Predictions of a model fitted to DFT

[ML-r2SCAN] Y3Pa2Nb3Se7O10 (Pnma), at 300 K: lattice thermal conductivity = 2.27 W/(m K)
[ML-r2SCAN] KZn₂(BO₃)Cl₂ (R32), at T = 300 K: lattice thermal conductivity = 1.09 W/(m K)
[ML-r2SCAN] Rb3AlH6 (P21/c), at 300 K: lattice thermal conductivity = 1.28 W/(m K)
[ML-r2SCAN] SrRu2O6 (P-31m), at 300 K: lattice thermal conductivity = 7.2 W/(m K)
[ML-r2SCAN] Be₂ZnGaHO₅ (R3̄), at T = 300 K: lattice thermal conductivity = 13.4 W/(m K)
[ML-r2SCAN] Sr2Y3Cd4Ga3O15 (P-1), at 300 K: lattice thermal conductivity = 2.27 W/(m K)
[ML-r²SCAN+rVV10] Ba12FeGe3S20 (Pm), at 300 K: lattice thermal conductivity = 0.92 W/(m K)
[ML-r2SCAN] CdPt₃(SO₄)₆ (R3), at T = 300 K: lattice thermal conductivity = 0.84 W/(m K)
[ML-r2SCAN] Ba₂OsN₄ (P2₁/m), at T = 300 K: lattice thermal conductivity = 2.21 W/(m K)
[ML-r²SCAN+rVV10] BaGeSeS (P1̄), at T = 300 K: lattice thermal conductivity = 1.09 W/(m K)
[ML-r2SCAN] Dy₄Hf₃O₁₂ (C2), at T = 300 K: lattice thermal conductivity = 4.9 W/(m K)
[ML-r2SCAN] Sr₃P₄ (Fdd2), at T = 300 K: lattice thermal conductivity = 2.62 W/(m K)
[ML-r2SCAN] RbLaW₂O₈ (C2/c), at T = 300 K: lattice thermal conductivity = 2.52 W/(m K)
[ML-r2SCAN] TmAgSe₂ (P2₁2₁2₁), at T = 300 K: lattice thermal conductivity = 0.84 W/(m K)
[ML-r2SCAN] Sr₄P₆N₁₂O (I4̄3m), at T = 300 K: lattice thermal conductivity = 4.4 W/(m K)
[ML-r2SCAN] beta-Li₃CrF₆, at T = 300 K: lattice thermal conductivity = 2.70 W/(m K)
[ML-r2SCAN] Bi₂OF₄ (C2/c), at T = 300 K: lattice thermal conductivity = 1.52 W/(m K)
[ML-r2SCAN] CoFeCrO₄ (Imma), at T = 300 K: lattice thermal conductivity = 29.2 W/(m K)
[ML-r²SCAN+U] Fr2NaTi2Mn5O12 (P21/m), at 300 K: lattice thermal conductivity = 2.83 W/(m K)
[ML-r²SCAN+rVV10] Be₅Te₈Mo₆Se₁₃S₂ (P2), at T = 300 K: lattice thermal conductivity = 7.9 W/(m K)
[ML-r2SCAN] Ag2BeGeS4 (I-42m), at 300 K: lattice thermal conductivity = 1.46 W/(m K)
[ML-r2SCAN] HoBi₂O₄Br (P4/mmm), at T = 300 K: lattice thermal conductivity = 6.9 W/(m K)
[ML-r2SCAN] Li6NiB4O10 (P-1), at 300 K: lattice thermal conductivity = 4.4 W/(m K)
[ML-r2SCAN] LuBi₂O₄Cl (P1), at T = 300 K: lattice thermal conductivity = 3.32 W/(m K)
[ML-r2SCAN] Na₃YH₈Pt₄ (R3̄), at T = 300 K: lattice thermal conductivity = 1.55 W/(m K)
[ML-r²SCAN+rVV10] CsKPr₂Te₂Se₂ (Pm), at T = 300 K: lattice thermal conductivity = 1.61 W/(m K)
[ML-r²SCAN+U] ScSnMoO₆ (P4₂nm), at T = 300 K: lattice thermal conductivity = 13.2 W/(m K)
[ML-r2SCAN] CaLu₂HfSe₆ (P1), at T = 300 K: lattice thermal conductivity = 2.19 W/(m K)
[ML-r2SCAN] Ba7TmSc17O34 (C2/c), at 300 K: lattice thermal conductivity = 3.14 W/(m K)
[ML-r2SCAN] Hg₂S (Pn3̄m), at T = 300 K: lattice thermal conductivity = 1.03 W/(m K)
[ML-r²SCAN+U] RuDyO₃ (P6₃cm), at T = 300 K: lattice thermal conductivity = 11.5 W/(m K)
[ML-r2SCAN] Cu2HgSiPS3 (Cm), at 300 K: lattice thermal conductivity = 1.58 W/(m K)